Neural-network predictions for real and hypothetical materials (not simulated directly)

At the ML-r2SCAN meta-GGA level, amorphous SiO2/HfO2 with an oxide layer of 75% Mg and 25% Po (remark: a learned potential made the glass; this method failed a lab check; the HfO2 is largely crystalline) shows a V_th shift of -0.640 V.

At the ML-r2SCAN meta-GGA level, the a-SiO2/a-HfO2 heterostructure with a ternary oxide interlayer of 50 cation% B and 50 cation% In (remark: a learned potential made the glass; this method failed a lab check; the HfO2 is largely crystalline) shows a V_th shift of -0.122 V.